# A fitted model's guesses for known or invented materials

formula & symmetry & system & method & remark & result \\
\hline
monoclinic Ag$_6$GaAl$_5$ & C2/m, #12 & (10$\bar{1}$) facet & ML-DFT-PBEsol & - & E$_{vac}$ − E$_F$ 4.39 eV \\
orthorhombic TiGe$_2$F$_8$ & Ccce, #68 & - & ML-r²SCAN+rVV10 & - & m$_e$* 16.6 m₀ \\
triclinic V$_7$In$_8$PO$_{32}$ & P$\bar{1}$, #2 & (100) facet & ML-DFT (r2SCAN) & - & surface energy per unit area 0.65 J/m^2 \\
orthorhombic Zn$_2$SiO$_4$ & Pnma, #62 & Cl substitutional on O (ClO), at the allowed chemical potentials that minimize its formation energy & ML-r²SCAN with HSE06 band edges & further charges may be stable & formation energy with the Fermi level at midgap 0.71 eV \\
amorphous hafnium silicon oxynitride (Si/(Hf+Si) = 0.28, N/(N+O) = 0.25) & - & - & ML-DFT (r2SCAN) & a learned potential made the glass & static relative permittivity 16.4 \\
orthorhombic In$_4$S$_3$ & Pnnm, #58 & temperature: 300 & ML-r²SCAN+rVV10 & - & directionally averaged lattice thermal conductivity κ$_l$ at room temperature for a monoisotopic composition (Peierls–Boltzmann equation, r2SCAN) 0.80 W/(m K) \\
trigonal Al$_3$PbTe$_2$ & P3m1, #156 & - & ML-DFT (r2SCAN) & - & bulk modulus 25.0 GPa \\
orthorhombic Zn$_2$(SeO$_3$)F$_2$ & Pnma, #62 & - & ML-DFT (r2SCAN) & - & predicted band-gap energy 4.74 eV \\